# Values estimated by a neural network for known or invented materials (not first-principles results)

- Ru4SrB12 (Im-3): ML-r2SCAN widest phonon gap 76 cm-1
- PtIrO4 (P2/m): ML-r2SCAN+U interband ε2 (1 eV) 11.4
- GdAl3C3 (P63/mmc): ML-r2SCAN mean longitudinal polar phonon 56.6 meV
- Rh5TiP2 (Immm): ML-r2SCAN colour CIELAB (L*) 80.1
- Cd2K3HF6 (I4/mmm): ML-r2SCAN distance to the next valence band 1.670 eV
- Th3P4-type Th3As4, at a temperature of 300 K: ML-r2SCAN+rVV10 median lifetime (heat carriers) 13.8 ps
- AgRb2As (Cmcm): ML-r2SCAN+rVV10 shifted to the HSE06 gap refractive index at 589 nm (along c) 3.36
- GeAsS3 (P-31m): ML-r2SCAN+rVV10 electron mass (in the ab plane) 0.34 m_e